crystal & symmetry & theory & clamped-ion permittivity ε$_∞$ computed with the r2SCAN functional \\
\hline
CuBeGaSe$_3$ & Cm & ML-r2SCAN & 7.6 \\